| crystal | symmetry | method | static dielectric constant |
|---|---|---|---|
| LiAlSe2 | Pna21, #33 | ML-r²SCAN | 6.9 |
| Rb2Ba3V2O7Br4 | C2/m, #12 | ML-r²SCAN | 9.2 |
| La6UO12 | R-3, #148 | ML-r²SCAN | 18.3 |
| Cd2OF2 | P42/nmc, #137 | ML-r²SCAN | 10.7 |